Machine-learning estimates, not calculations

compound	space group	system	method	remark	result
magnesia (MgO)	-	Cl in an interstitial position neighboring F in an interstitial position (Cl_i–F_i)	estimated HSE	shallow levels aren't counted	(0/1−) charge transition level below the CBM 2.69 eV
tetragonal rutile stannic oxide	-	C-on-O substitution neighboring a Se-on-O substitution (CO–SeO)	ML-predicted HSE	-	binding energy E_b (C_O^{4+} + Se_O^{0} -> (C_O-Se_O)^{4+}, energy released on pairing) 0.75 eV
4H-carborundum	-	Ge-on-Si substitution neighboring a W-on-C substitution (GeSi–WC)	ML-estimated HSE	-	binding energy E_b (Ge_Si^{0} + W_C^{1+} -> (Ge_Si-W_C)^{1+}, energy released on pairing) 0.13 eV
gallium(III) nitride (GaN)	-	Re-on-Ga substitution neighboring a Si-on-Ga substitution (ReGa–SiGa)	ML-estimated HSE	-	binding energy E_b (neutral pair from neutral constituents, energy released on pairing) 0.74 eV
zinc telluride (ZnTe)	-	In hopping between interstitial positions, charge state +3	ML-predicted HSE	-	migration barrier 1.26 eV
α-quartz SiO2	P3221	Ba on Si's site next to P on Si's site	ML-HSE	-	binding energy E_b (Ba_Si^{0} + P_Si^{1+} -> (Ba_Si-P_Si)^{1+}, energy released on pairing) 1.26 eV
InP	F-43m	Te migration by the interstitial mechanism, zinc-blende, charge +2	surrogate r²SCAN	-	migration barrier 1.15 eV
2H-WS2	P63/mmc	Ti on W's site next to interstitial C	ML-estimated HSE	shallow levels aren't counted	(1+/0) charge transition level above the VBM 0 eV
h-BN	P63/mmc	Se on N's site next to a vacancy of N	surrogate HSE	-	binding energy E_b (Fermi level at the conduction band minimum, energy released on pairing) 1.74 eV
monoclinic hafnium zirconate (HfZrO4)	Pc, no. 7	Ta-on-Hf substitution neighboring Na in an interstitial position (Ta_Hf–Na_i), an ordered alloy	surrogate HSE	-	binding energy E_b (Ta_Hf^{3-} + Na_i^{1-} -> (Ta_Hf-Na_i)^{4-}, energy released on pairing) 0.91 eV
fluorite calcium difluoride	-	K-on-Ca substitution neighboring a Si-on-F substitution (KCa–SiF)	ML-HSE	shallow levels aren't counted	(4+/2+) charge transition level above the VBM 4 eV
HfO2	Pca21	Sn on Hf's site next to interstitial H	ML-HSE	shallow levels aren't counted	(1+/1−) charge transition level above the VBM 3.92 eV